crystal	space group	method	result
BrF3KSb	Pbca, orthorhombic	ML-r2SCAN	volume per atom 22 Å3/atom
Li3TaO4(001) on top of Sr2B2O5(001)	-	ML-r2SCAN+rVV10	dipole potential step across the interface 1.5 eV